Os2Co3Ge(0001) surface [P-3m1]
functional: ML-r2SCAN
γ_surf: 1.75 J/m2

AlF3 [P42/mcm]
functional: ML-r²SCAN+rVV10
formation energy per atom: -3.79 eV per atom

K2Fe2Sb2O7 [P-3m1]
functional: ML-r2SCAN
m_e*: 1.72 m₀

CaYO2Br [C2/m]
functional: ML-r2SCAN
effective mass (holes): 3.8 m₀

Sr39YCu15HgO64 [Cm]
functional: ML-r²SCAN+U
predicted bandgap energy: 0.69 eV

Mn3Ni [Fm-3m]
functional: ML-r2SCAN
predicted bandgap energy: 0.00 eV

ordered Hf0.9375Zr0.0625O2 [P1]
functional: ML-r2SCAN
static dielectric constant: 19.2

Sr2Cs2NiO2Te2 [I4/mmm]
functional: ML-r²SCAN and PBEsol+U
optical dielectric constant: 5.42

Ca4MnTiO8 [Cmmm]
functional: ML-r²SCAN+U
effective mass (holes): 2.29 m₀

Ba3AgAlAs2Se2 [Cc]
functional: ML-HSE06
formation energy per atom: -1.41 eV per atom

SnCr5 [P-1], (-111) surface
functional: ML-r2SCAN
vacuum work function: 4.28 eV

K12BaY13SbS25 [R3], Cs_Ba defect, in the growth that favours it most
functional: ML-r²SCAN with HSE06 band edges
remark: further charges may be stable
defect formation energy with E_F halfway between the VBM and CBM: 0.47 eV

LaScO3(001) (orthorhombic perovskite structure)/Tl(0001) interface
functional: ML-r²SCAN+rVV10 with HSE06 band edges
n-type SBH: 2.41 eV

Rb12BaSn5I12 [P3m1]
functional: ML-r2SCAN
elastic shear modulus: 6.1 GPa

Si0.53Al0.32La0.15O1.24N0.35 glass
functional: ML-r2SCAN
remark: a learned potential made the glass
form. energy: -2.66 eV per atom

MoHf4Se8 [R3m], (11-20) surface
functional: an ML model of the study of adsorption in HSE06+D4 (starting from r²SCAN+rVV10's structures)
energy change on oxygen adsorption using the HSE06 hybrid functional with Grimme's D4 dispersion: -1.75 eV

Sb47Se39Te14 glass
functional: ML-r²SCAN with HSE06's shift
remark: a learned potential made the glass; this method failed a lab check
predicted band gap energy by the Tauc method: 0.84 eV

Mg4Ru2Sn5 [P2/m]
functional: ML-r2SCAN
unscreened plasma frequency: 4.39 eV

CaPtAgGa2 [P4/nmm]
functional: ML-r2SCAN
elastic shear modulus: 20.9 GPa

In0.3125Ga0.6875As0.5Sb0.5/Ge heterojunction on GaAs(001)
functional: ML-HSE06+SOC
remark: this method failed a lab check
conduction band offset ΔE_c (positive if lower in In0.3125Ga0.6875As0.5Sb0.5): 0.05 eV

HfCo on amorphous HfSiO4
functional: ML-r2SCAN
remark: a learned potential made the glass
unrelaxed work of adhesion: 2.51 J/m2

Nb2TcOs(110) surface [Fm-3m]
functional: an ML model of the study of adsorption in HSE06 (starting from r²SCAN+rVV10's structures)
DFT-HSE06 adsorption energy of atomic hydrogen: -1.10 eV

Mg4Si2O7F2 [Imm2]
functional: ML-r2SCAN
static dielectric constant: 6.45

Ni2ZrO5 [P21/c]
functional: ML-r²SCAN, quasi-harmonic to first order
mean linear thermal expansion coefficient at room temperature from r2SCAN: 7.0 ppm/°C